Rough figures, taken from calculations and perturbed at random

compound, system, method, transition level above valence band (+1/0) [eV]
h-boron nitride, Si_B-Mg_B, approximate HSE, 0.43